Estimated by a model fitted to DFT

rutile SnO2, single Ge atom replacing Sn with Te occupying one O site as its nearest neighbour
functional: ML-predicted HSE06
remark: shallow levels aren't counted
+2/0 thermodynamic level (from VBM): 1.33 eV

HfZrO4 in Pc, substitutional W on the Hf site paired with Sc at a site normally held by Hf at nearest-neighbour distance, an ordered alloy
functional: ML-estimated HSE06
remark: shallow levels aren't counted
ε(+2/+1) referenced to the valence band edge: 0.42 eV

MgO in Fm-3m, extra Mn atom between lattice sites in the first coordination shell of one Cu atom in place of a host Mg atom
functional: ML-estimated HSE06
remark: shallow levels aren't counted
E(+4/+3) − E_VBM: 0.61 eV

zinc-blende ZnS, Al_Zn-P_S complex
functional: ML-HSE06
remark: shallow levels aren't counted
energy of the +1/0 transition above the valence band top: 0.12 eV

monoclinic Ga2O3, Mo on Ga's site next to interstitial O
functional: ML-estimated HSE06
remark: shallow levels aren't counted
+3/+2 ionization level above the VBM: 1.15 eV

alpha-quartz SiO2, single Y atom replacing Si and a single K interstitial side by side
functional: surrogate HSE06
remark: shallow levels aren't counted
thermodynamic 0/-2 level above the valence band: 7.31 eV

hexagonal GaN, nearest-neighbor pair of interstitial Ga and F substituting for N
functional: estimated HSE06
remark: shallow levels aren't counted
+3/+1 charge-state transition energy above the VBM: 1.95 eV

h-BN in P63/mmc, F_N-F_i complex
functional: ML-HSE06
remark: shallow levels aren't counted
transition level above valence band (+1/0): 4.44 eV

monoclinic ZrO2 in P21/c, Ag on Zr's site next to Y on Zr's site
functional: surrogate HSE06
remark: shallow levels aren't counted
transition level above valence band (0/-1): 0.88 eV

sinoite (Si2N2O), F on N's site next to Mg on Si's site
functional: surrogate HSE06
remark: shallow levels aren't counted
+2/+1 charge-state transition energy above the VBM: 0.09 eV

rutile GeO2 in P42/mnm, As on Ge's site next to S on O's site
functional: surrogate HSE06
remark: shallow levels aren't counted
transition level above valence band (+1/-1): 3.44 eV

bulk 2H-WSe2, tantalum on the tungsten site next to a tungsten atom occupying a selenium site
functional: surrogate HSE06
remark: shallow levels aren't counted
0/-1 level relative to the VBM: 0.28 eV